# A fitted model's guesses for materials that may not exist (not first-principles results)

At the ML-r2SCAN meta-GGA level, Au5Zr (#189) shows an elastic constant (C13) of 119 GPa. At the ML-r2SCAN meta-GGA level, IrSi4In5 (P4/mmm) shows an elastic constant (C13) of 54 GPa. According to ML-r2SCAN meta-GGA, Zn2Ni3GeIrPt (#123) has an elastic constant (C13) of 180 GPa. At the ML-r2SCAN meta-GGA level, Ni4LaAs2 (#136) shows an elastic constant (C13) of 111 GPa. At the ML-r2SCAN meta-GGA level, PtRbTeO6 (#149) shows an elastic constant (C13) of 24 GPa. At the ML-r2SCAN meta-GGA level, InSn2La (#63) shows an elastic constant (C13) of 44 GPa. At the ML-r2SCAN meta-GGA level, AgTmGe (#186) shows an elastic constant (C13) of 53 GPa. At the ML-r2SCAN meta-GGA level, NbNdB4 (#55) shows an elastic constant (C13) of 99 GPa.